A fitted model's guesses for known or invented materials:

## CdH5IN6OTe5 (space group P212121)
ML-r2SCAN+rVV10 shifted to the HSE06 gap results
n∞: 2.49

## Br23Cs8GaPd8 (space group Cm)
ML-r2SCAN+rVV10 results
mean atomic volume: 32.7 Å3/atom

## Ba2Br4Pt (space group P-421m)
ML-r2SCAN+rVV10 results
cohesive energy (E_coh): 4.24 eV/atom

## BaNi2O15S3SrW (space group P-1)
ML-r2SCAN+U and HSE06 results
sub-gap reflectivity R: 0.074